tetragonal RuCoIn2Cr3Hf3Li2 (P4mm, tetragonal) | ML-r2SCAN | rigidity modulus 55 GPa
hexagonal AlSr3N3 (P6_3/m, hexagonal) | ML-r2SCAN+rVV10 | rigidity modulus 37.2 GPa
monoclinic Sn3Co3Mg2Sr (C2, monoclinic) | ML-r2SCAN+rVV10 | rigidity modulus 40.4 GPa
monoclinic La4SbAsS2 (P2/m, monoclinic) | ML-r2SCAN+rVV10 | rigidity modulus 41.5 GPa